Compound, Symmetry, Theory, Remark, Result
"PrH2(110) on top of BaMg2As2(0001), lattice match 2", -, ML-r2SCAN+rVV10, this method failed a lab check, work of separation 1.1 J/m²
GeS(100) on a BP(110) substrate, -, ML-r2SCAN+rVV10 with HSE06 band edges, -, valence offset (film less substrate) 0.0 eV
Ba3Ni2PtSe9, P63/mmc, ML-r2SCAN+U, -, estimated band gap 0.1 eV
YIn3 on GaP(110), -, ML-r2SCAN, -, interface energy 0.4 J/m²
Li4ZnAs2, I212121, "ML-r2SCAN+rVV10, quasi-harmonic to first order", -, mean linear thermal expansion at 300 K by r2SCAN 24 10⁻⁶/K
YPt39Rh29, P4/nmm, ML-r2SCAN, -, phonon-limited resistivity at 300 K 19 μΩ cm
MnLu2O4, Fd-3m, ML-r2SCAN+U, -, hole mass 3.2 m_e
Y8MnSc7O24, P-1, ML-HSE06, -, electronic permittivity 4.0